# Surrogate-model predictions for possibly hypothetical materials (not first-principles results)

We ran ML-r²SCAN with HSE06 band edges on cobalt on the cadmium site in CoCdON (Pca21) (remark: further charges may be stable) and found that its (+/0) CTL above the VBM is 0.90 eV.
We ran ML-DFT (r2SCAN) on Mg4Zn4TeSe5S2 (I-42m) and found that its enthalpy of formation is -1.15 eV/atom.
We ran ML-DFT (r2SCAN) on AgGaS2 (I-4) and found that its total (electronic + ionic) dielectric constant is 9.1.
We ran an ML model of the study of a defect (r²SCAN+rVV10, against HSE06's band edges) on N on S's site in HgCd2S3 (Cc) (remark: further charges may be stable) and found that its E_form (mid-gap Fermi level, growth conditions favoring the defect) is 4.07 eV.
When Li (110) in contact with Ti-ended Ti5Si3 (0001) is calculated with ML-r²SCAN+rVV10 (remark: this method failed a lab check), the work of separation W_sep is 1.79 J/m2.
We ran ML-r²SCAN+rVV10 with HSE06 band edges on the P63/mcm Ti5Si3 (0001)/I-42d ZnSnSb2 (110) contact (remark: this method failed a lab check) and found that its Schottky barrier to the conduction band is 0.30 eV.
When Co7Y2B3 (P6/mmm) is calculated with ML-DFT (r2SCAN), the modulus of rigidity (G) is 93 GPa.
When LaRh2 on a Ge (100) substrate is calculated with ML-r²SCAN with HSE06 band edges (remark: this method failed a lab check), the Schottky barrier to the conduction band is 0.41 eV.
We ran ML-r²SCAN with HSE06 band edges on PdGa on 3C-SiC(110) (remark: this method failed a lab check) and found that its Schottky barrier to the conduction band is 0.76 eV.
When Nb3TiC4(21-30) surface (P63mc) is calculated with ML-RPBE, the E_ads(N) from RPBE is -0.67 eV.
We ran ML-HSE06+SOC on the In0.625Al0.1875Ga0.1875As/In0.25Al0.75As0.375Sb0.625 interface, pseudomorphic on InP(001) (remark: this method failed a lab check) and found that its valence band offset Ev(In0.625Al0.1875Ga0.1875As) − Ev(In0.25Al0.75As0.375Sb0.625) is -0.42 eV.
When MnCdCa14O16 (P212121) is calculated with ML-r²SCAN+U, the mh* is 16.2 m_e.